Source of all values: a machine-learned model estimating the named method's output, not calculations or measurements. Some random noise has been added.

The ML-predicted r2SCAN meta-GGA data give the work of separation (relaxed, with the impurity staying on whichever surface gives the lower energy) for Fe(110) on RuSi(110) (caesium chloride structure) with F at a dose of 4.2e14 cm^-2 trapped beneath the film (remark: not checked against measurements) as 2.13 J/m^2.
In ML-predicted r2SCAN meta-GGA, the relaxed separation work associated with MgAl2O4(001) (spinel structure) coated with Ag(111), with 0.59 ML of H at the boundary (remark: not checked against measurements) is about 0.1 J/m^2.
The ML-predicted r2SCAN+rVV10 relaxed work of separation for Al(001)/TiO2(110) (rutile structure) with an amount of C equivalent to 1 ML between film and substrate (remark: this method failed a lab check: a work of adhesion's change between two substrates) is 1.3 J/m^2.
For reference, the ML-predicted HSE06 hybrid DFT binding energy (neutral defects, positive if bound) for interstitial Nb paired with interstitial Fe in ZnTe (F$\bar{4}$3m) is 2.16 eV.
Using ML-predicted r2SCAN meta-GGA, we find that the segregation energy (negative when the best interface site is more stable than a site inside the semiconductor) for the N-on-Si substitution at the interface between Tl and Si(001) (remark: an idealized interface) is -1.9 eV.
At the ML-predicted r2SCAN+rVV10 level, the separation energy per unit area (after relaxation, impurity kept on the side that minimizes the energy) for the Pt(111)/Ga2O3(100) (β-gallia structure) boundary decorated with Mn at 10.4 atoms per nm² (remark: this method failed a lab check: a work of adhesion's change between two substrates) is 2.1 J/m^2.
If you need the relaxed separation work (lower of the values for leaving the impurity on the film or on the substrate) for an overlayer of Pt3Sn(111) on MgF2(101) (rutile structure) with N impurities at 2.0e14 cm⁻² at the buried interface (remark: this method failed a lab check: a work of adhesion's change between two substrates), ML-predicted r2SCAN+rVV10 gives about 0.49 J/m^2.
Within the ML-predicted r2SCAN meta-GGA approximation, the segregation energy (best interface site versus semiconductor bulk, negative values favour pile-up) for one Hf atom in an interstitial position at the junction of TaYO4 and Si(001) (remark: an idealized interface; a learned potential made the glass) takes the value -1.7 eV.
Method: ML-predicted HSE06 hybrid DFT; property: binding energy E$_b$ (neutral pair from neutral constituents, energy released on pairing); structure: H$_{Ge}$-Re$_{Si}$ in zinc-blende Si$_{0.5}$Ge$_{0.5}$ (No. 216, an ordered alloy); value: 2.66 eV.
The ML-predicted r2SCAN+rVV10 functional places the relaxed film-substrate work of separation for an overlayer of Rh(111) on MoN(10-11) (δ-MoN structure) with Ti at an areal density of 8.5 nm^-2 at the buried interface (remark: this method has passed no lab check, and failed one on pairs that react) at 4.6 J/m^2.
If you need the Eb (energy cost of separating the pair) for neutral pair from neutral constituents for Na in an interstitial position next to Ni in an interstitial position in MgO, ML-predicted HSE06 hybrid DFT gives 1.9 eV.
Density functional theory with ML-predicted r2SCAN meta-GGA puts the relaxed work of separation (cost per unit area of detaching the film, with the impurity on the more favourable face) for Ti(0001) in contact with AlF3(01-12) (rhombohedral trifluoride structure) across an interface containing 0.55 ML of Zr (remark: not checked against measurements) at 0.77 J/m^2.
